Machine-learning estimates:

When I41/amd Mg2NF(001) on Pm-3m BaSnO3(100), fit 2 is calculated with ML-r2SCAN+rVV10 with HSE06 band edges, the valence band offset ΔE_v (positive if lower in BaSnO3) is 1.35 eV.
When the monoclinic SrNb2O6(011)/tetragonal CuAlSe2(110) heterointerface is calculated with ML-r2SCAN+rVV10 with HSE06 band edges, the valence band offset ΔE_v (positive if lower in CuAlSe2) is -2.79 eV.